Neither calculated nor measured, every value below is a machine-learned model's estimate of what the named method would find. Some random noise has been added.

The short answer is that the estimated DFT-r2SCAN relaxed work of adhesion for Cu(111) in contact with Y2O3(110) across an interface containing 1.1e15 atoms/cm² of N (remark: not checked against measurements) is 0.0 J/m2.
When a substitutional copper impurity next to a substitutional iron impurity in silicon (Si) is treated with estimated DFT-HSE06, the association energy (neutral pair from neutral constituents, energy released on pairing) is 0.5 eV.
If you need the binding energy E<sub>b</sub> (neutral pair from neutral constituents, > 0 is attractive) for a vacancy of Si next to Pd on Si's site in diamond cubic Si (Fd-3m), estimated DFT-HSE06 gives 2.7 eV.
The short answer is that the estimated DFT-r2SCAN relaxed adhesion energy (work per area to split the interface, minimized over which surface keeps the impurity) for Bi(0001) on Pd2Si(0001) with 10.4 S atoms per square nanometre trapped beneath the film (remark: not checked against measurements) is 0.2 J/m2.
In the case of a pair made of vanadium at the silicon position and a copper interstitial defect in zinc blende SiGe (compositionally ordered alloy), the complex binding energy for neutral pair from neutral constituents (energy cost of separating the pair) from estimated DFT-HSE06 is 1.2 eV.
As for one Nb atom in an interstitial position located at the SiGe(110)/TaB2 boundary (remark: an idealized interface), the interface segregation energy (referenced to the dopant inside the semiconductor, negative if the best interface site attracts it) with estimated DFT-r2SCAN comes out at -2.7 eV.
Using estimated DFT-r2SCAN, we find that the segregation energy (best interface site versus semiconductor bulk, negative values favour pile-up) for the Sb-on-Ge substitution at the interface of Ge(100) with an overlayer of Ni2Ge (remark: an idealized interface) is -1.02 eV.
We report the estimated DFT-r2SCAN minimum segregation energy (interface minus semiconductor interior, at the most favourable site) for Sc at an interstitial site at the buried interface of Pt (fcc)-covered Si(111) (remark: an idealized interface) as -4.00 eV.
System: the PtSi (MnP type)/Ge(111) interface with the Mn_i defect (remark: an idealized interface); functional: estimated DFT-r2SCAN; segregation energy (dopant energy at the best interface site minus that inside the semiconductor): -2.3 eV.
[estimated DFT-HSE06] The total binding energy (neutral cluster relative to all its separate neutral parts, positive if bound) for the C2InV cluster in diamond-cubic Ge (Fd-3m) is 1.3 eV.
Going by estimated DFT-HSE06, the overall cluster binding energy (all species neutral, positive when more stable than the fully separated parts) for a cluster of one Mg and two Al substituted next to a vacancy in diamond-cubic Ge (Fd-3m) should be 2.2 eV.
Here the relaxed interfacial work of separation for NiAl(110) in contact with Mo5Si3(101) across an interface containing S at a coverage of 0.56 ML (remark: not checked against measurements) is given by estimated DFT-r2SCAN as 1.00 J/m2.
For the dopant segregation energy (positive if the dopant prefers the semiconductor interior to every interface site) of interstitial Na at the interface that Si(111) forms with TiC (remark: an idealized interface), estimated DFT-r2SCAN yields about -1.30 eV.
This section concerns a substitutional palladium impurity at the hafnium site paired with a hafnium self-interstitial in zircon-type hafnium silicate, whose pairing energy for neutral defects (> 0 is attractive) in estimated DFT-HSE06 is 10.9 eV.
